crystal  symmetry  theory  ρ_calc [g cm⁻³]
Y2MnBBi  C2  ML-r²SCAN+rVV10  6.92
SnBi₂₄GeO₄₀  P23  ML-HSE06  9.02
SnCaK₂Br₂Cl₄  P2₁/c  ML-r²SCAN+rVV10  2.90
In₅Fe₂Mg₄  P2/m  ML-r2SCAN  5.63
Sr4La2Ag6Pd3  Imm2  ML-r2SCAN  6.78
CoBaSi  P6₃/mmc  ML-r2SCAN  5.13
Sn₃InPd  C2/m  ML-r2SCAN  7.84
Pt3Zn2Mg  P-3m1  ML-r2SCAN  14.2